Surrogate-model predictions

Ta diffusing interstitially in silicon carbide (F-43m) (3C, net charge 0) was studied in ML-hybrid DFT (HSE06), where its migration barrier equals 1.76 eV.